Machine-learning estimates, not calculations

Within estimated HSE06, the vacancy–Na complex (V_Hf–Na_i) in m-HfO2 is found to have a pair binding energy (neutral defects, > 0 is attractive) of 5.92 eV.
Within ML-predicted HSE06, the Hf–Y complex (Hf_In–Y_In) in CuAu-I ordered GaInAs2 in P-4m2, No. 115 (ordered arrangement of the alloy atoms) is found to have a pair binding energy (Hf_In^{•} + Y_In^{×} -> (Hf_In-Y_In)^{•}, > 0 is attractive) of 0.01 eV.
The F–La complex (F_O–La_Y) in cubic Y2O3 was studied in estimated HSE06, where its pair binding energy (F_O′ + La_Y^{×} -> (F_O-La_Y)′, > 0 is attractive) equals 0.14 eV.
The Al–Al complex (Al_Si–Al_Si) in 4H-SiC in P63mc, No. 186 was studied in ML-estimated HSE06, where its pair binding energy (Al_Si′ + Al_Si′ -> (Al_Si-Al_Si)′′, > 0 is attractive) equals -0.52 eV.
The Ga–In complex (Ga_Zr–In_Zr) in monoclinic ZrO2 in P21/c, No. 14 was studied in surrogate HSE06, where its pair binding energy (neutral defects, > 0 is attractive) equals 1.36 eV.
Within surrogate HSE06, the Li–Mn complex (Li_i–Mn_i) in rutile SnO2 is found to have a pair binding energy (neutral defects, > 0 is attractive) of 0.26 eV.
N on O's site next to Zn on Mg's site in MgO in Fm-3m was studied in estimated HSE06, where its pair binding energy (N_O^{•} + Zn_Mg^{×} -> (N_O-Zn_Mg)^{•}, > 0 is attractive) equals 0.56 eV.
The vacancy–K complex (V_Hf–K_i) in zircon-type HfSiO4 was studied in ML-estimated HSE06, where its pair binding energy (neutral defects, > 0 is attractive) equals 7.88 eV.
Within ML-predicted HSE06, the Li–Zr complex (Li_Al–Zr_Al) in alpha-Al2O3 is found to have a pair binding energy (Li_Al′′ + Zr_Al^{•} -> (Li_Al-Zr_Al)′, > 0 is attractive) of 1.32 eV.
The B–Te complex (B_Be–Te_O) in wurtzite BeO in P63mc, No. 186 was studied in estimated HSE06, where its pair binding energy (B_Be′′′ + Te_O^{×} -> (B_Be-Te_O)′′′, > 0 is attractive) equals 2.68 eV.
Zr on Ga's site next to interstitial K in beta-Ga2O3 in C2/m was studied in ML-estimated HSE06, where its pair binding energy (Zr_Ga^{•} + K_i^{•} -> (Zr_Ga-K_i)^{••}, > 0 is attractive) equals -0.35 eV.
The Ag–Cl complex (Ag_Si–Cl_i) in diamond cubic Si was studied in surrogate HSE06, where its pair binding energy (Ag_Si′ + Cl_i^{×} -> (Ag_Si-Cl_i)′, > 0 is attractive) equals 1.45 eV.